ML-DFT-r2SCAN gives Au1 O1 Ti2 [P6₃/mmc, hexagonal] (remark: without LO-TO splitting) a highest-frequency Γ mode without LO–TO splitting of 488 cm⁻¹.
ML-DFT-HSE06 gives magnesium-site aluminum in magnesium germanium nitride [I4̄2d, tetragonal] (remark: further charges may be stable) a charge-state transition level (1+/0) referenced to the VBM of 3.94 eV.
ML-r2SCAN with HSE06's shift gives La₂₈.₈Si₆.₈Zr₆.₈O₃₂.₃N₂₅.₄ glass (remark: a learned potential made the glass; this method failed a lab check) an estimated Tauc band gap of 3.15 eV.
ML-DFT-HSE06 gives As11 Li3 [Cm, monoclinic] an estimated Eg of 1.16 eV.